Estimated by a model fitted to DFT

## HfZrO4 [Pc], first-neighbour pair formed by Si substituting for Hf and a single Sc atom replacing Zr, an ordered alloy
surrogate HSE06 results
remark: shallow levels aren't counted
-2/-3 charge-state transition energy above the VBM: 5.16 eV

## α-Al2O3, Ga on Al's site next to interstitial N
ML-estimated HSE06 results
association energy for Ga_Al(0) + N_i(0) → Ga_Al–N_i(0): 0.05 eV

## 2H-MoS2 [P63/mmc], phosphorus replacing a molybdenum atom next to interstitial oxygen
ML-predicted HSE06 results
remark: shallow levels aren't counted
transition level above valence band (0/-1): 0.32 eV

## zinc-blende ZnS [F-43m], substitutional Sc on the Zn sublattice paired with Se substituting for S
estimated HSE06 results
binding energy of the pair in charge state -1: 0.24 eV